Within ML-r²SCAN, the (101) face of orthorhombic titanium niobium germanide (Ti<sub>4</sub>NbGe<sub>4</sub>) [Pnma, no. 62] is found to have a WF of 4.19 eV.
Within ML-r2SCAN with HSE06 band edges, the interface between YRh and AlN(0001) (remark: this method failed a lab check) is found to have a Schottky barrier Φ<sub>n</sub> of 2.54 eV.
Within ML-r2SCAN+rVV10, the 1L ZrSe<sub>2</sub>/CoSi<sub>2</sub>(110) interface is found to have an unrelaxed work of adhesion of 0.76 J m-2.
a-Ge<sub>0.8</sub>Si<sub>0.2</sub>O<sub>1.71</sub>N<sub>0.19</sub>/GaN was studied in ML-r2SCAN with hybrid band edges (remark: a learned potential made the glass; this method failed a lab check), where its conduction-band offset ΔE<sub>c</sub> (Ge<sub>0.8</sub>Si<sub>0.2</sub>O<sub>1.71</sub>N<sub>0.19</sub> relative to GaN) equals 1.18 eV.
A rubidium vacancy in tetragonal rubidium scandium telluride (RbScTe<sub>2</sub>) [I-42d, no. 122] was studied in ML-r2SCAN with HSE06 band edges (remark: further charges may be stable), where its acceptor ionization energy (0/-) equals 0.41 eV.
amorphous Co46Al29Si25 oxynitride with 10% N was studied in ML-r2SCAN with HSE06's shift (remark: a learned potential made the glass; this method failed a lab check), where its predicted Tauc optical gap equals 4.33 eV.
Within ML-r²SCAN, the interface between Sc<sub>3</sub>RuC<sub>4</sub> and GaN(0001) is found to have an interface energy E<sub>int</sub> of 0.08 J m-2.
O in Ir at 500 K was studied in ML-r²SCAN, where its free energy of grain boundary segregation equals -1.43 eV.